Properties predicted by machine learning for known or invented materials.

According to ML-r2SCAN+U, Mn2PuO6 (Pnnm) has a predicted Eg of 0.2 eV.
At the ML-r2SCAN meta-GGA level, Ti2Ni21B6 (Fm-3m) shows a bulk modulus of 248 GPa.